Neural-network predictions for possibly hypothetical materials (not simulated directly).

[ML-DFT (r2SCAN)] Zr2Fe3Ge in P63/mmc (remark: without LO-TO splitting): highest zone-center phonon = 306 cm⁻¹
[ML-r²SCAN+rVV10] Sr₃BaTe₄ in Cmmm, orthorhombic (remark: without LO-TO splitting): highest zone-center phonon = 145 cm⁻¹
[ML-DFT (r2SCAN)] SmSbO4 in P21/c (remark: without LO-TO splitting): highest zone-center phonon = 772 cm⁻¹
[ML-r²SCAN+rVV10] Ca4SiAs2P2 in P1 (remark: without LO-TO splitting): highest zone-center phonon = 440 cm⁻¹
[ML-DFT (r2SCAN)] TlNb₄La₂RbO₁₄ in P1, triclinic (remark: without LO-TO splitting): highest zone-center phonon = 906 cm⁻¹
[ML-r²SCAN0] AuAlSnTe4 in P21/c (remark: without LO-TO splitting): highest zone-center phonon = 334 cm⁻¹
[ML-r²SCAN+U] BaFe₂As₂O₁₀H₂ in P1̄, triclinic (remark: without LO-TO splitting): highest zone-center phonon = 3553 cm⁻¹
[ML-r²SCAN+U] FeTa3(PO4)6 in R3 (remark: without LO-TO splitting): highest zone-center phonon = 1303 cm⁻¹
[ML-DFT (r2SCAN)] Mn₂Y₂O₃Se₂ in I4/mmm, tetragonal (remark: without LO-TO splitting): highest zone-center phonon = 528 cm⁻¹
[ML-r²SCANh] B₄GeO₈ in C2/m, monoclinic (remark: without LO-TO splitting): highest zone-center phonon = 1319 cm⁻¹
[ML-r²SCANh] Zr₇HfSr₈O₂₄ in I4mm, tetragonal (remark: without LO-TO splitting): highest zone-center phonon = 832 cm⁻¹
[ML-PBEsol+U] Ca2RuIrO6 in C2/m (remark: without LO-TO splitting): highest zone-center phonon = 699 cm⁻¹
[ML-r²SCAN+U] Ni₂CoTi₃P₆O₂₄ in R3, rhombohedral (remark: without LO-TO splitting): highest zone-center phonon = 1218 cm⁻¹
[ML-DFT (r2SCAN)] CaB₅O₇F₃ in Cmc2₁, orthorhombic (remark: without LO-TO splitting): highest zone-center phonon = 1456 cm⁻¹
[ML-DFT (r2SCAN)] GaMg₂NaTe₄ in R3, rhombohedral (remark: without LO-TO splitting): highest zone-center phonon = 267 cm⁻¹
[ML-DFT (r2SCAN)] AgAuC₄N₄ in P2/c, monoclinic (remark: without LO-TO splitting): highest zone-center phonon = 2353 cm⁻¹